## Sc4SrIr3 in I4/mmm
ML-DFT (r2SCAN) results
interband ε2 at 1.25 eV: 28.6